Predictions of a model fitted to DFT for real and hypothetical materials

crystal; theory; remark; formation energy [eV per atom]
glassy P0.98Si0.02 (2.985 g/cm3); ML-r2SCAN+rVV10; a learned potential made the glass; 0.24